Properties predicted by machine learning for possibly hypothetical materials (not first-principles results):

When Zr₉U₂IrN₁₃ (Pbam) is calculated with ML-DFT (r2SCAN), the crystallographic density Dx is 8.91 g/cc. We ran ML-DFT (r2SCAN) on La₄MnGaMoW₄ (C2/m) and found that its crystallographic density Dx is 9.9 g/cc. We ran ML-DFT (r2SCAN) on CaCu₅Hf₇ (Imm2) and found that its crystallographic density Dx is 11.2 g/cc. We ran ML-r2SCAN+U on La8GaAl7O24 (Pm-3m) and found that its crystallographic density Dx is 6.53 g/cc. When Na₂Zn₃PtO₅ (C2/m) is calculated with ML-DFT (r2SCAN), the crystallographic density Dx is 6.56 g/cc. We ran ML-DFT (r2SCAN) on CsK₂PO₄ (Pna2₁) and found that its crystallographic density Dx is 3.42 g/cc. We ran ML-DFT (r2SCAN) on Al₈Ge₃C₉ (P2) and found that its crystallographic density Dx is 3.80 g/cc. When YHf₄N₃ (P6₃/mmc) is calculated with ML-DFT (r2SCAN), the crystallographic density Dx is 11.8 g/cc. When Nb6Cr2GaC6 (I4/mmm) is calculated with ML-DFT-PBEsol, the crystallographic density Dx is 7.63 g/cc. We ran ML-DFT (r2SCAN) on SeSc₂SnO₆ (R3) and found that its crystallographic density Dx is 4.81 g/cc. We ran ML-r2SCAN+rVV10 on Ca₃N₂ (C2/m) and found that its crystallographic density Dx is 2.77 g/cc. When Zr₇C₈ (Cmm2) is calculated with ML-DFT-PBEsol, the crystallographic density Dx is 6.52 g/cc.